Surrogate-model predictions for known or invented materials.

When tetragonal Pd₅SbSe (P4/mmm, #123) is calculated with ML-r2SCAN+rVV10, the formation energy is -0.3 eV/atom.
When orthorhombic CsSnSbO₅ (Pnma, #62) is calculated with ML-r2SCAN meta-GGA, the estimated band gap is 2.4 eV.
When the AlN(0001)/Ta₂AlC interface is calculated with ML-r2SCAN meta-GGA, the interface energy is 1.3 J/m².
We ran ML-r2SCAN meta-GGA on triclinic CaBi₂F₁₂ (P1̄, #2) and found that its electronic permittivity is 2.3.
When Ba migration by the vacancy mechanism in Ba2ZrSe4 (P42/ncm) (charge: 2, path: the easiest) is calculated with ML-r2SCAN on a learned potential's paths, the migration barrier is 0.8 eV.
We ran ML-r2SCAN+rVV10 with HSE06 band edges on the Sb₂Te(0001) [P3̄m1]/BN(111)B [F4̄3m] interface (remark: this method failed a lab check) and found that its electron barrier is 4.1 eV.
We ran ML-r2SCAN+rVV10 on amorphous Ge–Sb–Te–Se (34 at.% Ge, 21 at.% Sb, 36 at.% Te and 9 at.% Se) (remark: a learned potential made the glass) and found that its formation energy is 0.0 eV/atom.
We ran ML-r2SCAN+rVV10 on HoHg(110) [Pm3̄m] on a CaO(100) [Fm3̄m] substrate (remark: this method failed a lab check) and found that its work of separation is 1.1 J/m².
When tetragonal AuAlBa₂ (P4₂/m, #84) is calculated with ML-r2SCAN+rVV10, the shear modulus is 9 GPa.
When the InP(100)/CaGe₂ interface is calculated with ML-r2SCAN meta-GGA, the interface energy is -0.3 J/m².
When bilayer Sr2N is calculated with ML-r2SCAN+rVV10 (remark: this method failed a lab check), the work of separation is 0.47 J/m².
We ran ML-r2SCAN+rVV10 on Ag2RhSiSe5 (P21/m) and found that its estimated band gap is 0.0 eV.
When amorphous As70Y30 oxynitride with 27% N is calculated with ML-HSE06 hybrid DFT (remark: a learned potential made the glass), the estimated gap with tail states is 3.6 eV.
When amorphous Ga–Si–S (17 at.% Ga, 15 at.% Si and 68 at.% S) is calculated with ML-HSE06 hybrid DFT (remark: a learned potential made the glass), the estimated gap without tail states is 3.0 eV.
We ran ML-r2SCAN+rVV10 on the (20-1) surface of Cu2CSe3 (C2) and found that its work function is 5.2 eV.
We ran ML-r2SCAN+rVV10 on amorphous In–As–Se (85 at.% In, 9 at.% As and 6 at.% Se) (remark: a learned potential made the glass) and found that its density is 6.5 g/cm³.